Machine-learning estimates, not calculations

α-quartz SiO2, B on Si's site next to Sc on Si's site | surrogate HSE06 | charge-neutral pair binding energy 1.49 eV
bixbyite Sc2O3, Al atom occupying a Sc site next to a vacant Sc site | surrogate HSE06 | reaction energy gain for Al_Sc(0) + v_Sc(-3) → Al_Sc–v_Sc(-3) 0.38 eV
monoclinic HfO2, complex of one P atom in place of a host Hf atom and Lu substituting for Hf at nearest-neighbour separation | ML-estimated HSE06 | binding energy (positive if they attract) (Lu_Hf(+1) + P_Hf(+1) → Lu_Hf–P_Hf(+2)) 0.63 eV
bulk 2H-WS2, B_W-Mg_W pair | ML-estimated HSE06 | binding energy for E_F pinned at the conduction band's bottom -1.86 eV
anatase TiO2, Sc_Ti-Be_i complex | ML-HSE06 | energy released by the reaction Sc_Ti(-1) + Be_i(+2) → Sc_Ti–Be_i(+1) 0.22 eV
wurtzite AlN, B replacing an Al atom next to a La atom occupying an Al site | ML-estimated HSE06 | pair binding energy for a Fermi level at the valence band's top 0.42 eV
molybdenite (MoS2) (space group P63/mmc), complex of substitutional strontium on the molybdenum sublattice and a missing molybdenum atom | ML-predicted HSE06 | binding energy of the complex formed via Sr_Mo(0) + v_Mo(0) → Sr_Mo–v_Mo(0) 2.71 eV
B1 MgO, nearest-neighbour configuration of the H interstitial and Sc on the Mg sublattice | ML-predicted HSE06 | binding energy of the complex formed via Sc_Mg(+1) + H_i(-1) → Sc_Mg–H_i(0) 1.13 eV
B4 ZnO, nearest-neighbour pair of substitutional C on the O site and the Na-on-Zn substitution | surrogate HSE06 | pair binding energy (C_O(0) + Na_Zn(-1) → C_O–Na_Zn(-1)) -0.24 eV
InGaZnO4 (space group P2/m), complex of a single Si atom replacing Zn and the O_i defect at nearest-neighbour separation, an ordered alloy | surrogate HSE06 | binding energy (positive if they attract) (Fermi level at the conduction band's bottom) 2.06 eV
4H-SiC, Co on C's site next to Sb on C's site | ML-HSE06 | binding energy (positive if they attract) (Co_C(+2) + Sb_C(+1) → Co_C–Sb_C(+3)) -0.35 eV
zinc-blende GaAs, 1NN complex of one Te atom in place of a host As atom with a single Li interstitial | surrogate HSE06 | binding energy with the Fermi level at mid-gap -0.34 eV